{"formula": "Ba7Bi7C8SnSr14", "sg": "Pca2_1", "xc": "ML-r2SCAN+rVV10", "shear modulus [GPa]": 18.7}